Estimates, from a fitted model

# ML-estimated coefficient of linear thermal expansion [10⁻⁶/K]; ML-estimated bulk modulus B [GPa]; ML-estimated melting temperature [K]
BeAg2HfS4 (I-4), 8.1 65 1315
Bi3 Eu1 O6, 11.8 75 1404
Ce1 In5 Mg1, 17.7 57 1112
Ga13 N2 (#166), 15.2 68 565
Mn0.9Nb0.1, 16.0 130 1608
N5 Sc4, 8.9 190 2336
La1 Mg3 P4 Tb1, 12.1 65 1765
Dy1 S3 Tb1 (#167), 11.0 80 1839